Estimated by a model fitted to DFT

[estimated r²SCAN+rVV10] I-42d CuAlS2(110)/F-43m YPtSb(110): ideal work of separation (W_sep) = 1.06 J m⁻²
[estimated r²SCAN+rVV10] R-3m Bi(0001)/Immm Nb3B4(001): ideal work of separation (W_sep) = 1.58 J m⁻²
[estimated r²SCAN+rVV10] Fdd2 Au2O3(100)/F-43m InSb(110): ideal work of separation (W_sep) = 3.01 J m⁻²
[estimated r²SCAN+rVV10] I-42m Cu2CdSnS4(001)/I4/mmm Sr4As2O(001): ideal work of separation (W_sep) = 0.95 J m⁻²
[estimated r²SCAN+rVV10] I41/a BaWO4(001) on Pm-3m BaSnO3(110): ideal work of separation (W_sep) = 0.95 J m⁻²
[estimated r²SCAN+rVV10] P6_3/mmc WB2(10-12)/Pm-3m PrB6(111): ideal work of separation (W_sep) = 2.49 J m⁻²
[estimated r²SCAN+rVV10] Pnma GeSe(100)/F-43m NbRuSb(110): ideal work of separation (W_sep) = 1.32 J m⁻²
[estimated r²SCAN+rVV10] Fm-3m LuS(100) on P63/mmc Pm(0001): ideal work of separation (W_sep) = 1.61 J m⁻²
[estimated r²SCAN+rVV10] Fm-3m Pd(111)/Pm-3n V3Sb(110): ideal work of separation (W_sep) = 5.31 J m⁻²
[estimated r²SCAN+rVV10] I2_13 Hg3S2Cl2(100)/R-3m RbLaSe2(10-14): ideal work of separation (W_sep) = 0.86 J m⁻²
[estimated r²SCAN+rVV10] Fm-3m Ag(111)/Fm-3m VH2(110): ideal work of separation (W_sep) = 1.83 J m⁻²
[estimated r²SCAN+rVV10] I4/mmm Mn2Au(001)/P-3m1 MgBr2(0001) (remark: this method failed a lab check: work of separation): ideal work of separation (W_sep) = 0.3 J m⁻²
[estimated r²SCAN+rVV10] Au(111) in contact with HfO2(001) (tetragonal zirconia type) (remark: this method failed a lab check: a work of adhesion's change between two substrates): separation work = 0.61 J m⁻²
[estimated r²SCAN+rVV10] Cmcm ZrSi(010)/P6_3/mmc ZrNi3(10-11): ideal work of separation (W_sep) = 4.66 J m⁻²
[estimated r²SCAN+rVV10] I4_1/amd Sn(110)/Fm-3m LaMg3(111): ideal work of separation (W_sep) = 2.19 J m⁻²
[estimated r²SCAN+rVV10] Ti(0001) in contact with rock salt-type LiCl(001) (remark: this method failed a lab check: a work of adhesion's change between two substrates): separation work = 0.57 J m⁻²
[estimated r²SCAN+rVV10] Cmcm YSi(111)/Fm-3m RbCl(100) (remark: this method failed a lab check: work of separation): ideal work of separation (W_sep) = 0.4 J m⁻²
[estimated r²SCAN+rVV10] P6_3/mmc Tb(10-11)/P6_3/mmc BN(0001) (remark: this method failed a lab check: work of separation): ideal work of separation (W_sep) = 0.62 J m⁻²
[estimated r²SCAN+rVV10] P4/mbm Hf3Si2(100)/Pm-3m TmAu(110): ideal work of separation (W_sep) = 2.77 J m⁻²
[estimated r²SCAN+rVV10] Pm-3m HfRu(110) on P63/mmc MnSb(10-10): ideal work of separation (W_sep) = 2.63 J m⁻²
[estimated r²SCAN+rVV10] Pm-3m TbZn(110)/Fm-3m MnSe(100) (remark: this method failed a lab check: work of separation): ideal work of separation (W_sep) = 1.67 J m⁻²
[estimated r²SCAN+rVV10] Sr(111) in contact with Ta-terminated ε-Fe2N-type Ta2N(0001) (remark: this method has passed no lab check, and failed one on pairs that react): separation work = 2.3 J m⁻²
[estimated r²SCAN+rVV10] P4_2/mnm RuO2(100)/Pnma SnSe(100) (remark: this method failed a lab check: work of separation): ideal work of separation (W_sep) = 0.93 J m⁻²
[estimated r²SCAN+rVV10] Fd-3m ZrW2(110)/Im-3m Na(110): ideal work of separation (W_sep) = 1.52 J m⁻²
[estimated r²SCAN+rVV10] Pm-3m YMg(110) on P-31m Ta2N(0001): ideal work of separation (W_sep) = 3.59 J m⁻²
[estimated r²SCAN+rVV10] I-42d CuGaSe2(110) on Fm-3m Rb2PtCl6(110): ideal work of separation (W_sep) = 0.2 J m⁻²
[estimated r²SCAN+rVV10] Pnma Cr3C2(001) on P42/mnm FeGa3(001) (remark: this method failed a lab check: work of separation): ideal work of separation (W_sep) = 3.4 J m⁻²
[estimated r²SCAN+rVV10] Fm-3m TiC(100)/Pm-3m FeNi3(100): ideal work of separation (W_sep) = 3.81 J m⁻²
[estimated r²SCAN+rVV10] Pm-3m VTc(111)/P2_1/c Ba2Bi2O5(10-1) (remark: this method failed a lab check: work of separation): ideal work of separation (W_sep) = 2.74 J m⁻²
[estimated r²SCAN+rVV10] Pm-3m CoAl(110) on Pnnm RuSb2(010) (remark: this method failed a lab check: work of separation): ideal work of separation (W_sep) = 2.04 J m⁻²
[estimated r²SCAN+rVV10] R-3c InBO3(10-14)/R-3 ZnTiO3(10-14): ideal work of separation (W_sep) = 1.48 J m⁻²
[estimated r²SCAN+rVV10] I-43d Y2C3(100)/Fm-3m Fe3Al(100): ideal work of separation (W_sep) = 3.21 J m⁻²